Estimates for ideal, clean interfaces

Co (0001) on BiOCl (001) by ML-predicted r2SCAN+rVV10 (remark: this method failed a lab check: a work of adhesion's change between two substrates) → interface separation energy 0.5 J/m2
Sr3Sn2O7 (100) [Cmcm]/Mg2GeO4 (110) [Fd-3m] by ML-predicted r2SCAN+rVV10 → work of separation per unit area 1.2 J/m2